Machine-learning estimates (not calculations):

Formula & Space group & System & Theory & Remark & Result \\
\hline
triclinic Co2 Cu3 O8 & P-1 & - & ML-r2SCAN+U & - & bulk modulus under hydrostatic loading 107 GPa \\
monoclinic O8 Si3 Sr2 & C2/c & - & ML-r2SCAN with spin–orbit coupling & - & energy separation of the spin-split valence bands 0.0 meV \\
orthorhombic In2 Ir1 Sr1 & Cmcm & - & ML-r²SCAN & - & Young's modulus 75 GPa \\
orthorhombic Ge2 Mn1 Nd2 O9 Ti1 & Pbcn & - & ML-r2SCAN+U & 4f moments left out & logarithmic volume derivative of the magnetic moment 0.1 \\
orthorhombic Hg1 S3 Sr2 & Pnma & - & ML-r²SCAN & - & magnetic moment per atom 0.00 μB per atom \\
rhombohedral Bi1 Te3 Y1 & R3m & - & ML-r2SCAN with spin–orbit coupling & - & spin splitting of the conduction band 143 meV \\
rhombohedral Ba1 Mg2 O8 V2 & R-3 & - & ML-r2SCAN+U & - & mh (∥ ab) 3 m0 \\
Er4Sn2B22P3S14 & C2/c & - & ML-r2SCAN shifted to the HSE06 gap & - & refractive index n in the crystallographic c direction at λ = 589 nm 2.9 \\
monoclinic Al2 Ca1 Fe1 & P21/m & - & ML-r²SCAN & - & magnon energy bandwidth 238 meV \\
Fm-3m SrO(100) on R-3m B(01-12), fit 2 & - & - & ML-r2SCAN+rVV10 with HSE06 band edges & - & conduction-band edge of SrO above that of B -0.8 eV \\
triclinic C4H15N5O5S & P-1 & - & ML-r2SCAN+rVV10 & - & valence-band separation Ev1 − Ev2 0.02 eV \\
tetragonal Hf1 Ti2 Zr1 & P4/mmm & - & ML-r²SCAN & - & visible light transmittance of a 10 nm film 24 % \\
orthorhombic Ca1 Pd1 Zn1 & Ima2 & - & ML-r²SCAN & - & 633 nm reflectance 65 % \\
hexagonal Ag1 Sc1 Sn1 & P-62m & - & ML-r²SCAN & - & 633 nm reflectance 50 % \\
LiCuBe6Al & P3m1 & - & ML-r²SCAN & - & max. phononic bandgap width 25 cm-1 \\
cubic Ba4 Fe6 O12 S1 & I-43m & - & ML-r²SCAN & - & normal-incidence reflectivity from ε∞ 0.12 \\
triclinic Cu2 Pt8 Y1 & P-1 & - & ML-r²SCAN & - & ωp,max 3.2 eV \\
N3ZnAl4 & P4/mmm & - & ML-r²SCAN & - & stiffness matrix element C44 91 GPa \\
orthorhombic Ba1 Ca1 O2 & Cmcm & substitutional lithium on the calcium site & ML-r2SCAN with HSE06 band edges & further charges may be stable & (-1/0) level's depth below the conduction band minimum 3.4 eV \\
tetragonal Cu3 La2 Zn5 & P-4m2 & - & ML-r²SCAN & - & absorption cross section per unit volume of a small sphere in water from 700 to 1350 nm 3.9 μm²/μm³ \\
tetragonal Cr8 Pt1 & I4/mmm & - & ML-r²SCAN & - & Debye sound velocity vD 3.8 km/s \\
tetragonal Ag1 Cu1 O4 V1 & I-4 & - & ML-r2SCAN+U & - & predicted minimum direct band gap 1.2 eV \\
hexagonal Ga5 Si1 Sr5 & P-6m2 & - & ML-r²SCAN & - & Debye sound velocity vD 2.5 km/s \\
monoclinic Mn1 Se5 Zr2 & C2/c & at 300 K & ML-r²SCAN & - & phonon thermal conductivity κph in grains of size 100 nm 1.1 W/m·K \\
tetragonal Ba1 In2 Mn2 Si5 Sr9 & P-4m2 & - & ML-r²SCAN & - & volumetric mass density 3.9 g/cm^3 \\
tetragonal As2 Be1 Si1 & I-42d & - & ML-DD-r2SCANH with spin-orbit coupling & - & difference between the lowest direct and fundamental band gaps (E_dir − Eg) in DD-r2SCANH 0.03 eV \\
Bi2OS2 & R3m & - & ML-r2SCAN+rVV10 and r2SCAN & - & maximum thickness-mode electromechanical coupling coefficient k_t² 11.5 % \\
Fe6Ir7Al16 & Fm-3m & - & ML-r²SCAN & - & stiffness matrix element C11 250 GPa \\
tetragonal Mn6 Rh1 Si1 & P4/mmm & - & ML-r²SCAN & - & interband ε2 at 2 eV 26 \\
monoclinic Cs1 H3 Li2 S3 & P21/m & - & ML-r²SCAN & - & density-of-states mass of conduction electrons 0.7 m0 \\
hexagonal Ag2 Ge2 Sc1 & P63/mmc & - & ML-r²SCAN & - & product of bulk resistivity and mean free path (ρ0λ) along the optimal axis 16 ×10⁻¹⁶ Ω m² \\
monoclinic Al1 Pd2 Sb8 & C2/m & - & ML-r²SCAN & - & interband ε2 at 1.5 eV 35 \\